Surrogate-model predictions

Formula & Functional & Remark & W$_{sep}$ [J m-2] \\
\hline
ThCu$_{2}$P$_{2}$(0001) covered by TbMg(111) & ML-estimated r2SCAN+rVV10 & this method failed a lab check: work of separation & 2.2 \\
Pm-3m NdB6(111) on P63/mmc K3Sb(0001) & ML-estimated r2SCAN+rVV10 & this method failed a lab check: work of separation & 0.77 \\
V$_{8}$N(110) covered by PaAs$_{2}$(001) & ML-estimated r2SCAN+rVV10 & - & 2.78 \\
Mg$_{3}$NF$_{3}$(100) covered by CuAu(110) & ML-estimated r2SCAN+rVV10 & this method failed a lab check: work of separation & 1.15 \\
Ca$_{2}$SiO$_{4}$(010) covered by Ge$_{2}$ON$_{2}$(100) & ML-estimated r2SCAN+rVV10 & - & 2.91 \\
PrN(100) covered by NiF$_{2}$(100) & ML-estimated r2SCAN+rVV10 & - & 0.78 \\
R-3m Ba3P2O8(0001) on R-3c AlF3(0001) & ML-estimated r2SCAN+rVV10 & - & 0.31 \\
Cu$_{2}$O(110) covered by Ta(110) & ML-estimated r2SCAN+rVV10 & this method failed a lab check: work of separation & 3.27 \\